At the ML-r2SCAN level, KCaReO$_5$ in P4/nmm shows a high-frequency relative permittivity of 3.0.

At the ML-r2SCAN+rVV10 level, amorphous Ti$_{0.59}$La$_{0.22}$Bi$_{0.13}$Pb$_{0.06}$O$_{1.765}$ (remark: a learned potential made the glass) shows a formation energy of -3.1 eV atom⁻¹.

At the ML-r2SCAN+D4 level, MgMnHfS$_4$ in Imma shows a formation energy per atom of -1.5 eV atom⁻¹.

According to ML-r2SCAN, a (102)-oriented ordered AlSb$_{0.75}$P$_{0.25}$ surface in I$\bar{4}$2m has an IP of 5.3 eV.

According to ML-r2SCAN, LiPbGaF$_6$ in P312 has a conduction-band effective mass of 0.8 m0.

At the ML-r2SCAN level, a neutral Pt-site vacancy in ZnPt in Pmma (Pt-rich) shows a formation enthalpy of 1.5 eV.

At the ML-r2SCAN+rVV10 level, the (11-1) surface of GaSbCl8 in C2/c shows an E$_{surf}$ of 0.1 J m-2.

According to ML-r2SCAN with HSE06 band edges, ScRh on AlSb(001) (remark: this method failed a lab check) has an electron barrier height of 0.9 eV.

According to ML-HSE06 with spin-orbit coupling where it matters, averaged at 300 K, over all directions, CdMg2Se3 in Cc has an average effective mass of holes with the HSE06 hybrid functional of 1.1 m0.

According to ML-GW (G0W0@r2SCAN+U), Sr$_9$Nb$_4$Co$_3$Sb$_2$O$_{27}$ in P$\bar{1}$ has a predicted E$_{gap}$ of 3.3 eV.

According to ML-r2SCAN, CsPrCd2S4 in Pnma has a formation energy per atom of -1.4 eV atom⁻¹.

At the ML-RPBE level, a (111)-oriented La$_3$Y$_3$In$_2$S$_{12}$ surface in Pmm2 shows an E$_{ads}$ of CO (RPBE) of -0.4 eV.

According to ML-HSE06, a vanadium-on-Y antisite defect in YVO$_4$ in I4$_1$/a (remark: further charges may be stable) has a (0/−) defect level above the top of the valence band of 3.2 eV.

According to ML-PBEsol, Pr$_2$TlSn$_4$ in Pnma has a modulus of rigidity (G) of 28 GPa.

At the ML-DD-RSH-CAM with spin-orbit coupling level, Sr2InRuO6 in P21/c shows a predicted E$_{gap}$ of 3.3 eV.

At the ML-r2SCAN level, ordered Sr$_{0.5}$Ca$_{0.5}$Zn$_{0.5}$Cd$_{0.5}$Sb in R3m shows a plasma frequency of 0.8 eV.

At the ML-HSE06 level, a (10$\bar{2}$)-oriented K$_2$Bi$_4$Se$_7$S$_{12}$ surface in P$\bar{1}$ (from the bulk band edges) shows an IP of 5.6 eV.

At the ML model of the study of a defect (r2SCAN, against HSE06's band edges) level, a substitutional Cr impurity at the Hf site in Hf$_3$O$_3$N$_2$ in Cmcm (remark: further charges may be stable) shows an energy of formation of the defect with the Fermi energy at the gap centre, in the growth limit that favours it of 2.3 eV.

According to ML-r2SCAN+U, La$_3$MnO$_6$ in R$\bar{3}$ has a modulus of rigidity (G) of 40 GPa.

At the ML-r2SCAN+U and PBEsol+U level, TlSrNiF$_6$ in Cc shows an ε$_s$ of 10.

At the ML-r2SCAN level, a (010)-oriented Co$_4$Pd surface in Fmmm shows a work function of 4.7 eV.

According to an ML model of a dielectric-dependent hybrid + spin-orbit coupling, the interface of BiYO$_3$ with BaZr$_{0.75}$Sn$_{0.25}$O$_3$, coherently strained to (001)-oriented BaZr$_{0.75}$Sn$_{0.25}$O$_3$ (remark: this method failed a lab check) has an electron barrier from BiYO$_3$ into BaZr$_{0.75}$Sn$_{0.25}$O$_3$ of 0.8 eV.

According to ML-r2SCAN, a (11$\bar{2}$0)-oriented Nd$_2$O$_3$ surface in R$\bar{3}$c has an E$_{surf}$ of 1.2 J m-2.

According to ML-r2SCAN, LaY$_2$Cr in Cmcm has a predicted E$_{gap}$ of 0.0 eV.